| Formula | Space group | System | Theory | Remark | Donor level (+/0) above Ev [eV] |
|---|---|---|---|---|---|
| BaTiO₃ | R3m | point defect Cuᵢ | ML-HSE06 | further charges may be stable | 3.60 |
| CaNiF6 | Cmc21 | Ni vacancy | ML-r2SCAN with HSE06 band edges | further charges may be stable | 1.51 |